To the reader: each result here is what a machine-learned model estimates the named functional would give, not a calculation or measurement. Some random noise has been added.

Question: For the Ba (110)/TiN (110) junction incorporating C at 4.0 atoms per nm² (remark: this method has passed no lab check, and failed one on pairs that react), what is the work of separation (relaxed separated slabs minus the joined interface, per unit area, with the impurity on its preferred side) in ML-predicted r2SCAN+rVV10? Answer: 2.35 J/m².
Going by ML-predicted r2SCAN+rVV10, the relaxed interfacial work of separation for Ag (111) on Mo-ended Mo3Si (001) with 2.1 atoms of O per square nanometre between them (remark: this method has passed no lab check, and failed one on pairs that react) should be 1.66 J/m².
Method: ML-predicted r2SCAN+rVV10; property: relaxed work of separation (cost per unit area of detaching the film, with the impurity on the more favourable face); structure: an interface holding 2.0 atoms of C per square nanometre between Pt (001) and MgO (110) (remark: this method failed a lab check: a work of adhesion's change between two substrates); value: 2.2 J/m².
Question: For Pt (001) on O-ended PdCoO2 (0001) with B at a coverage of 0.55 ML where the two meet (remark: this method has passed no lab check, and failed one on pairs that react), what is the work of adhesion (energy per area to part the interface into relaxed surfaces, leaving the impurity where the energy is lower) in ML-predicted r2SCAN+rVV10? Answer: 3.3 J/m².
For the work of separation after relaxation for a film of Cu (111) on Nb2C (01-11) with 9.9e14 H atoms per square centimetre at the interface (remark: not checked against measurements), the ML-predicted DFT-r2SCAN value is 2.28 J/m².
Here the work of separation after relaxation for an overlayer of Rh (001) on polar orthorhombic hafnia-structured ZrO2 (100) with 1.1e15 atoms/cm² of C at the buried interface (remark: not checked against measurements) is given by ML-predicted DFT-r2SCAN as 0.4 J/m².
In the case of Ga (010) deposited over 4.9 atoms of C per square nanometre on WSi2 (101) (remark: not checked against measurements), the relaxed interfacial work of separation from ML-predicted DFT-r2SCAN is 1.7 J/m².
ML-predicted r2SCAN+rVV10 puts the relaxed work of adhesion for the Ni (001)/tetragonal zirconia-structured HfO2 (101) interface with 7.8 atoms/nm² of C (remark: this method failed a lab check: a work of adhesion's change between two substrates) at 0.96 J/m².
The ML-predicted DFT-r2SCAN value of the work of adhesion (energy per area to part the interface into relaxed surfaces, leaving the impurity where the energy is lower) for Rh (001) on MgGa2O4 (001) with Al at a dose of 5.8e14 cm^-2 trapped beneath the film (remark: not checked against measurements) is 1.6 J/m².
The ML-predicted r2SCAN+rVV10 functional places the separation energy per unit area (after relaxation, impurity kept on the side that minimizes the energy) for the Pd (001)/baddeleyite-structured HfO2 (-111) boundary decorated with 9.9 atoms of H per square nanometre (remark: this method failed a lab check: a work of adhesion's change between two substrates) at 1.0 J/m².
Note on the Sn (100)/CoSi (110) interface after the addition of an amount of O equivalent to 1.38 ML (remark: this method has passed no lab check, and failed one on pairs that react): relaxed separation energy per unit area with ML-predicted r2SCAN+rVV10 is 1.3 J/m².
We consider the Os (0001)/B-ended ScB2 (0001) junction incorporating Cl at a coverage of 2/3 ML (remark: not checked against measurements), for which the ML-predicted DFT-r2SCAN relaxed work of separation (impurity left on the energetically preferred surface) is 0.70 J/m².
In the case of Rh (001)/ThO2 (111) with H at an areal density of 12.0 nm^-2 between film and substrate (remark: this method failed a lab check: a work of adhesion's change between two substrates), the work of separation after relaxation from ML-predicted r2SCAN+rVV10 is 0.6 J/m².
We report the ML-predicted DFT-r2SCAN relaxed adhesion energy (work per area to split the interface, minimized over which surface keeps the impurity) for Ta (110) bonded to polar orthorhombic hafnia-structured HfO2 (110) with 6.8e14 atoms/cm² of B in between (remark: not checked against measurements) as 1.7 J/m².
We report the ML-predicted DFT-r2SCAN relaxed film-substrate work of separation for Cu (111) on TaN-ended ε-TaN-structured TaN (11-21) with 8.6 atoms of Al per square nanometre between them (remark: not checked against measurements) as 2.6 J/m².
With ML-predicted r2SCAN+rVV10, the interfacial work of separation for tetragonal zirconia-structured HfO2 (101) covered first with 3/4 ML of Cl and then with Re (0001) (remark: this method failed a lab check: a work of adhesion's change between two substrates) is about 0.7 J/m².
